Estimates, from a fitted model

Columns: ML-estimated linear thermal expansion coefficient [ppm/°C]; ML-estimated Debye temperature [K]; ML-estimated volume per atom [Å³]
Ce2FeGe2: 13.5 252 22
Mo0.62Pd0.38: 8.4 371 15.1
K3Ba3Cr2Br15: 29.5 141 33
Al1.977Fe0.028Si0.985Ge0.01O5: 6.9 837 10.1
Be3Cu3P7: 8.2 483 14.7
Na6GeO8: 28.5 438 12.7
HfSnO4: 3.6 498 11.8
O8Pt3Te: 6.0 368 11.6
Cs5Bi19O31: 17.7 186 19.5
BaCaFP: 18.4 297 25
BOTi2: 8.3 733 10.4
Co0.84Zn0.16O: 13.0 488 9.8
Al0.9Ga0.1: 21.3 406 16.9
Nb4O12Sn: 5.3 460 12.4
I5Li3S2Sb2: 28.4 151 31
I5Ge3: 26.7 136 35
Ba2La6Si6SrTe24: 15.0 175 34
Al12SiSnC3O16: 3.6 679 12.5
Fe0.41Rh1.59: 9.2 429 13.5
AuSTi2: 11.4 308 16.0
Cl8SnTe3: 26.8 148 31
Te0.88Se0.12: 26.2 152 33
B2Rh2SmTa: 7.6 345 14.1